Surrogate-model predictions

Within surrogate r²SCAN+rVV10, a Cmcm ZrTe5(010)/P6/mmm ThNi2(10-11) junction is found to have a work of separation (WoS) of 1.6 J/m^2.
I4/mcm Ta2Ni(110) on Fm-3m Pt(111) was studied in surrogate r²SCAN+rVV10, where its work of separation (WoS) equals 6.16 J/m^2.
a P6/mmm LaGa2(0001)/P6/mmm VB2(10-11) junction was studied in surrogate r²SCAN+rVV10, where its work of separation (WoS) equals 2.53 J/m^2.
I4/mmm SrGa4(101) on P63/mmc MoSe2(0001) was studied in surrogate r²SCAN+rVV10 (remark: this method failed a lab check: work of separation), where its work of separation (WoS) equals 0.77 J/m^2.
Within surrogate r²SCAN+rVV10, a Pm-3m LiTl(110)/P63/mmc Hf(10-10) junction is found to have a work of separation (WoS) of 2.14 J/m^2.
Fm-3m Ni(111) on P4/mbm Ta3B2(100) was studied in surrogate r²SCAN+rVV10, where its work of separation (WoS) equals 4.77 J/m^2.
Within surrogate r²SCAN+rVV10, Fm-3m Co2FeAl(110) on Pnma CaZrO3(001) (remark: this method failed a lab check: work of separation) is found to have a work of separation (WoS) of 1.45 J/m^2.
the interface between Sb(0001) and Ga-terminated Ti2GaC(0001) (211 MAX type) was studied in surrogate r²SCAN+rVV10 (remark: this method has passed no lab check, and failed one on pairs that react), where its interfacial cleavage energy equals 0.77 J/m^2.